The numbers that follow are not calculations or measurements: all are machine-learned estimates of what the specified method would give. Some random noise has been added.

Evaluating the segregation energy (best interface site versus semiconductor bulk, negative values favour pile-up) for a substitutional Bi atom at the interface of Si(111) with an overlayer of Lu3Si5 (remark: an idealized interface) with estimated r2SCAN gives about -1.1 eV.
Within the estimated r2SCAN approximation, the interface segregation energy (lowest-energy interface site minus semiconductor bulk site) for a single Al interstitial at the buried interface of Re-covered Ge(110) (remark: an idealized interface) takes the value about -3.33 eV.
Estimated r2SCAN minimum segregation energy (interface minus semiconductor interior, at the most favourable site) for the Be/Ge(111) heterointerface hosting substitutional Ga (remark: an idealized interface): 0.4 eV.
The interfacial dopant segregation energy for an interface between Ag (fcc) and Ge(110) containing a single Zn atom replacing Ge (remark: an idealized interface), according to estimated r2SCAN, is -0.69 eV.
Q: What is the estimated r2SCAN interfacial dopant segregation energy for substitutional P in the interfacial region of Nb/SiGe(110) (remark: an idealized interface)? A: about -1.52 eV.
Density functional theory with estimated r2SCAN puts the segregation energy (best interface site versus semiconductor bulk, negative values favour pile-up) for Mg occupying one Si site at the interface that Si(001) forms with Rh (remark: an idealized interface) at about -2.7 eV.
The entry for vanadium at an interstitial site at the interface of Si(001) with an overlayer of BeAu (remark: an idealized interface) records the estimated r2SCAN dopant segregation energy (positive if the dopant prefers the semiconductor interior to every interface site) as -1.76 eV.
In the case of As at a site normally held by Si at the boundary between SiGe(001) and a film of EuSi2 (remark: an idealized interface), the interfacial dopant segregation energy from estimated r2SCAN is -1.04 eV.
Checked the estimated r2SCAN segregation energy per atom (most stable interface position minus a position inside the semiconductor) for the RhGe (MnP type)/Si(001) interface with one Au atom in an interstitial position (remark: an idealized interface) and got about -1.7 eV.
The estimated r2SCAN data give the segregation energy (dopant energy at the best interface site minus that inside the semiconductor) for the Cr3Si/Si(110) interface with Ga substituting for Si (remark: an idealized interface) as -0.55 eV.
For reference, the estimated r2SCAN solute segregation energy (energy with the dopant at its preferred interface site less that with it in the semiconductor) for an interface between CoSi2 and Si(111) containing B at an interstitial site (remark: an idealized interface) is -3.05 eV.
In estimated r2SCAN, the segregation energy (dopant energy at the best interface site minus that inside the semiconductor) associated with the Sc_i defect at the interface of Si(111) with an overlayer of Nb3Ir (remark: an idealized interface) is -3.01 eV.
Estimated r2SCAN interfacial segregation energy (energy at the preferred interface site, taking the semiconductor interior as zero) for the Co (hcp)/Si(001) heterointerface hosting S substituting for Si (remark: an idealized interface): -2.39 eV.
Entry for an interface between Rh2Ge and Si(001) containing an interstitial S atom (remark: an idealized interface): estimated r2SCAN minimum segregation energy (interface minus semiconductor interior, at the most favourable site) = about -2.2 eV.
The interface segregation energy obtained with estimated r2SCAN for a single Zn atom replacing Si at the plane of contact between TiB and Si(001) (remark: an idealized interface) is -1.7 eV.
Here the best-site segregation energy (interface minus semiconductor interior) for a single N atom replacing Si at the plane of contact between PdGa and Si(111) (remark: an idealized interface) is given by estimated r2SCAN as -2.1 eV.
